Calculated results with some random noise added

Calculations on Sc_Zr-Si_Zr in monoclinic zirconium(IV) oxide with approximate HSE yield a (0/1-) acceptor level above the valence band of 1.4 eV.

Calculations on N_O-P_Si in zircon-type hafnium(IV) silicate with approximate HSE yield a (0/2-) transition level above the valence band of 6.42 eV.

With approximate HSE, we obtain for Ca on Al's site next to Zr on Al's site in wurtzite AlN [P63mc] a (0/1-) acceptor level above the valence band of 5.32 eV.

Calculations on Sn_Hf-Zr_Hf in monoclinic hafnium(IV) oxide [P21/c, #14] with approximate HSE yield a (0/2-) transition level above the valence band of 4.11 eV.

With approximate HSE, we obtain for O_C-P_Si in 3C-carborundum a (2+/1+) double donor level above the valence band of 1.25 eV.

Calculations on As on Si's site next to interstitial O in α-quartz SiO2 [P3221] with approximate HSE (remark: the host may rearrange around As_Si–O_i(-3); As_Si–O_i(-3) may not be converged) yield a (1-/3-) transition level above the valence band of 7.06 eV.

With approximate HSE, we obtain for N_Ge-V_Ge in germanium-I a (0/1-) acceptor level above the valence band of 0.62 eV.

With approximate HSE, we obtain for Ga_Al-Ga_Al in theta-aluminum(III) oxide (remark: some electrons of Ga_Al–Ga_Al(-2) may be the host's own; the host may rearrange around Ga_Al–Ga_Al(-2)) a (0/2-) transition level above the valence band of 6.56 eV.